Rough figures, taken from calculations and perturbed at random

approximate HSE run on 4H-silicon carbide, (Mg_Si + P_C) complex finished: binding energy Eb (isolated defects minus complex) for (Mg_Si-P_C)^{×} formed from Mg_Si′ + P_C^{•} = 1.01 eV
approximate r²SCAN run on θ-alumina [C2/m, #12], migration of the P interstitial, charge state -1 (remark: The lowest form's or the saddle's largest moves, in the smaller cell and then in HSE06, add up to over 0.8 Å, so HSE06's value is less sure) finished: migration energy along [0 1 0] = 0.92 eV
approximate HSE run on monoclinic zirconia, (Mg_Zr + Mg_Zr) complex (remark: the host may rearrange around Mg_Zr–Mg_Zr(0)) finished: binding energy Eb (isolated defects minus complex) for neutral defects = 1.11 eV
approximate HSE run on HfO2 [Pca21], Y on Hf's site next to Zr on Hf's site finished: acceptor level (0/-1) above Ev = 0.46 eV
approximate HSE run on 2H-aluminum nitride, (Li_Al + Li_Al) complex (remark: the host may rearrange around Li_Al–Li_Al(0); Li_Al–Li_Al can rearrange into a lower defect) finished: binding energy Eb (isolated defects minus complex) for Fermi level at the valence band maximum = 0.15 eV
approximate HSE run on diamond (carbon), (P_C + S_C) complex finished: double acceptor level (-1/-2) above Ev = 4.86 eV
approximate HSE run on wurtzite GaN [P63mc], P on N's site finished: donor level (+1/0) above Ev = 0.86 eV
approximate HSE run on quartz (silica) [P3221, #154], (C_Si + V_O) complex finished: binding energy Eb (isolated defects minus complex) for (C_Si-V_O)′ formed from C_Si^{×} + V_O′ = 1.71 eV